A machine-learned model estimated all of the following values to approximate the stated functional; they are not calculations or measurements. Some random noise has been added.

Using ML-estimated r2SCAN, we find that the relaxed work of separation (cost per unit area of detaching the film, with the impurity on the more favourable face) for Hf(0001) on anti-CdI2-type Ta2C(01-11) with Al at 3/4 monolayer coverage between them (remark: not checked against measurements) is about 3.6 J/m².
Within the ML-estimated r2SCAN approximation, the work of separation (relaxed separated slabs minus the joined interface, per unit area, with the impurity on its preferred side) for Os(0001)/Nb2O5(110) (B-type pentoxide structure) with 0.17 ML of B between film and substrate (remark: not checked against measurements) takes the value about 1.42 J/m2.
In this work, the relaxed adhesion energy (work per area to split the interface, minimized over which surface keeps the impurity) for Al(111) on MoSi2(101) (molybdenum disilicide structure) with Ti at an areal density of 11.1 nm^-2 trapped beneath the film (remark: not checked against measurements) at the ML-estimated r2SCAN level is 3.27 J/m2.
We consider a layer of Tl(0001) on a substrate of TiC(001) (rock salt structure) with 1.07 ML of B sandwiched between them (remark: not checked against measurements), for which the ML-estimated r2SCAN work of separation (relaxed, with the impurity staying on whichever surface gives the lower energy) is about 1.0 J/m².
ML-estimated r2SCAN+rVV10 predicts the relaxed separation energy per unit area for TiO2-ended SrTiO3(001) (cubic perovskite structure) coated with Na(110), with 4.9e14 S atoms per square centimetre at the boundary (remark: this method failed a lab check: a work of adhesion's change between two substrates) to be 1.7 J/m2.
For the Ag(111)/ζ-Fe2N-type W2C(111) stack with an amount of H equivalent to 0.15 ML between the layers (remark: not checked against measurements), we find the ML-estimated r2SCAN relaxed work of separation (impurity left on the energetically preferred surface) to be 1.43 J/m2.
ML-estimated r2SCAN interfacial work of separation (both surfaces relaxed, impurity retained by the one that binds it more strongly) for β-YF3-type YF3(001) covered first with a sheet density of 4.6e14 H atoms per cm² and then with RuAl(110) (remark: not checked against measurements): about 0.51 J/m2.
Our ML-estimated r2SCAN estimate of the work of separation (relaxed separated slabs minus the joined interface, per unit area, with the impurity on its preferred side) for an overlayer of Au(111) on Re-ended ReB2(0001) (rhenium diboride structure) with B at a dose of 2.0e14 cm^-2 at the buried interface (remark: not checked against measurements) is about 2.9 J/m2.
The relaxed film-substrate work of separation that ML-estimated r2SCAN+rVV10 assigns to Mg(0001) in contact with YOF(0001) (rhombohedral oxyfluoride structure) across an interface containing S at 11.5 atoms per nm² (remark: this method failed a lab check: a work of adhesion's change between two substrates) is about 0.44 J/m².
As for the Pd(111)-on-Hf-ended SrHfO3(101) (orthorhombic perovskite structure) interface carrying 0.90 ML of F (remark: this method failed a lab check: a work of adhesion's change between two substrates), the relaxed separation work with ML-estimated r2SCAN+rVV10 comes out at about 1.8 J/m².
The ML-estimated r2SCAN prediction for the work of separation (relaxed separated slabs minus the joined interface, per unit area, with the impurity on its preferred side) of a layer of Ga(010) on a substrate of SiC(11-20) (4H structure) with 10.3 atoms of S per square nanometre sandwiched between them (remark: not checked against measurements) is about 1.11 J/m2.
At the ML-estimated r2SCAN level, the relaxed film-substrate work of separation for the interface between Ru(0001) and MgO(001) (rock salt structure) containing C at 1/2 monolayer coverage (remark: not checked against measurements) is 0.7 J/m².
Question: For an overlayer of Ag(111) on SiO2(111) (α-cristobalite structure) with S at 0.40 monolayer coverage at the buried interface (remark: not checked against measurements), what is the work of separation (relaxed, with the impurity staying on whichever surface gives the lower energy) in ML-estimated r2SCAN? Answer: 0.2 J/m².
System: the Rh(111)/SrHfO3(001) (orthorhombic perovskite structure) interface with F at a coverage of 1/2 ML (remark: not checked against measurements); functional: ML-estimated r2SCAN; work of separation (relaxed, with the impurity staying on whichever surface gives the lower energy): 1.99 J/m².
The ML-estimated r2SCAN+rVV10 functional places the relaxed work of separation (cost per unit area of detaching the film, with the impurity on the more favourable face) for TiN(001) on Mo-ended Mo3Si(110) (A15 structure) with H at 0.08 monolayer coverage where the two meet (remark: this method has passed no lab check, and failed one on pairs that react) at 2.4 J/m2.
